Machine-learning estimates:

Ru4PtAg3 (P4/mmm) by ML-r2SCAN → Poisson's ratio (μ) 0.321
Sr2Ni4GeBe (P-3m1) by ML-r2SCAN → Poisson's ratio (μ) 0.310
Mn2Ni4Ge3Ru4Pt3 (R-3m) by ML-r2SCAN → Poisson's ratio (μ) 0.331
SrOsO3 (Pm-3m) by ML-r2SCAN → Poisson's ratio (μ) 0.305
Ra2ZrO4 (I4/mmm) by ML-r2SCAN → Poisson's ratio (μ) 0.282
DyTaSc3 (I41/acd) by ML-r2SCAN → Poisson's ratio (μ) 0.290
LaThZn2 (Fm-3m) by ML-r2SCAN → Poisson's ratio (μ) 0.292
ScNiRhAl (F-43m) by ML-r2SCAN → Poisson's ratio (μ) 0.394
CaLaGe2 (Pmc21) by ML-r2SCAN → Poisson's ratio (μ) 0.221
Y3ZnN (Cmcm) by ML-r2SCAN → Poisson's ratio (μ) 0.251
RhOCl (F-43m) by ML-r2SCAN → Poisson's ratio (μ) 0.297
Zr6PtCu2 (P-62m) by ML-r2SCAN → Poisson's ratio (μ) 0.389
WO2(SeO3) (Cc) by ML-r2SCAN → Poisson's ratio (μ) 0.234
LaCu4Al2 (I4/mmm) by ML-r2SCAN → Poisson's ratio (μ) 0.312
Ca2AuAlC (P1) by ML-r2SCAN → Poisson's ratio (μ) 0.307
Ba2B2O5 (P21/c) by ML-r2SCAN → Poisson's ratio (μ) 0.338